Predictions of a model fitted to DFT for real and hypothetical materials:

With ML-r²SCAN+rVV10, we obtain for glassy Zr0.91Al0.09O1.955 (remark: a learned potential made the glass) a Young's modulus of 141 GPa. Calculations on amorphous Ga25Si3Se61S11 with ML-r²SCAN+rVV10 (remark: a learned potential made the glass) yield a Young's modulus of 22.3 GPa.